Task: estimate the ML-r²SCAN with HSE06 band edges result for the point defect La(Ba) in Ba2InGaO5 [#74] (in the growth that favours it most) (remark: further charges may be stable).
Answer: formation energy with Fermi level in mid gap -0.48 eV

Task: estimate the ML-r²SCAN+rVV10 result for the point defect V(Ca) (q = 0) in Ca11MgSb9 [#45] (Ca-rich).
Answer: formation energy 3.16 eV

Q: What does ML-r²SCAN with HSE06 band edges give for N-terminated diamond(001) contacted by LuB2 (remark: this method failed a lab check)?
A: The electron barrier is 3.36 eV.

Task: estimate the ML-DFT-r2SCAN result for SrYBeVO6 [P-1].
Answer: electronic permittivity 3.91

Task: estimate the ML-DFT-r2SCAN result for VO(AsO4) [#9] (remark: without LO-TO splitting).
Answer: highest zone-center phonon frequency 1033 cm-1

Q: What does ML-r²SCAN+rVV10 on a learned potential's paths give for Te diffusing interstitially in Sb5Te6 [#12] (path: the easiest)?
A: The migration barrier is 0.27 eV.

Task: estimate the ML-r²SCAN+U result for MnInCrO4 [Imma] (remark: without LO-TO splitting).
Answer: highest zone-center phonon frequency 635 cm-1

Q: What does ML-DFT-r2SCAN give for ordered Na0.5Li0.5BC [#194]?
A: The predicted band gap is 1.01 eV.

Task: estimate the ML-DFT-r2SCAN result for the (001) surface of Sc3Cu2Ge4 [#12].
Answer: surface energy 1.17 J/m2

Q: What does ML-r²SCAN+rVV10 with HSE06 band edges give for a P-6m2 WC(11-20) contact on Fm-3m NaH(100) (remark: this method failed a lab check)?
A: The electron barrier is 1.28 eV.

Task: estimate the ML-r²SCAN+rVV10 with HSE06 band edges result for Ir(100)/GeS monolayer (remark: this method failed a lab check).
Answer: electron barrier 0.86 eV

Task: estimate the ML-r²SCAN+U result for Sr2Ca3Mn3S13 [#2].
Answer: formation energy -1.40 eV/atom

Task: estimate the ML-DFT-r2SCAN result for Pb4Au2NiSn [#122].
Answer: bulk modulus 66 GPa

Task: estimate the ML model of the study of a defect (r²SCAN, against HSE06's band edges) result for the point defect Zn(i) in MgO (remark: further charges may be stable).
Answer: defect's formation energy in mid-gap, under the growth that favours it 6.55 eV

Q: What does ML-DFT-r2SCAN give for HoAu3 [#221] (remark: 4f levels left out)?
A: The predicted band gap is 0.00 eV.

Task: estimate the ML-DFT-r2SCAN result for Sc3GeB [#221].
Answer: mean linear thermal expansion at 300 K 9.0 ppm/K